# Predictions of a model fitted to DFT for possibly hypothetical materials (not simulated directly)

Formula; Functional; Remark; Electron barrier height [eV]
LaS on Ge(110); ML-r2SCAN with HSE06 band edges; this method failed a lab check; 0.74